{"compound": "RbNa₃Ca₆Cl₁₆", "space_group": "C2, #5", "method": "ML-HSE06", "ion-clamped dielectric constant": 2.45}
{"compound": "Ba3Y2Si3Ag2S13", "space_group": "Cm", "method": "ML-r2SCAN and r2SCAN+rVV10", "ion-clamped dielectric constant": 5.21}
{"compound": "Eu3Hg3Ge3Te4Se8", "space_group": "Ama2", "method": "ML-HSE06", "ion-clamped dielectric constant": 7.66}
{"compound": "AlAs₂O", "space_group": "P42₁2, #90", "method": "ML-HSE06, on the structure from r2SCAN", "ion-clamped dielectric constant": 7.54}
{"compound": "La₂Ag₂O₂SSe", "space_group": "C222₁, #20", "method": "ML-r²SCAN", "ion-clamped dielectric constant": 6.49}
{"compound": "Na₃CaPRu₂O₁₀", "space_group": "R3, #146", "method": "ML-r2SCAN and HSE06", "ion-clamped dielectric constant": 4.76}
{"compound": "Y2AsPS9", "space_group": "Pbcn", "method": "ML-HSE06", "ion-clamped dielectric constant": 4.85}
{"compound": "SnSbSe2F", "space_group": "Cc", "method": "ML-r²SCAN", "clamped-ion permittivity ε∞ computed with the r2SCAN functional": 11.2}
{"compound": "Ca₂N₂S", "space_group": "C2/c, #15", "method": "ML-r²SCAN", "ion-clamped dielectric constant": 6.19}
{"compound": "Li₃ZrGa₃Se₁₀", "space_group": "P4̄m2, #115", "method": "ML-HSE06", "ion-clamped dielectric constant": 6.60}
{"compound": "La₃BeCrS₇", "space_group": "P6₃, #173", "method": "ML-r2SCAN and HSE06", "ion-clamped dielectric constant": 6.42}
{"compound": "Sr₂CaCrNiF₁₁", "space_group": "P2/c, #13", "method": "ML-HSE06", "ion-clamped dielectric constant": 2.25}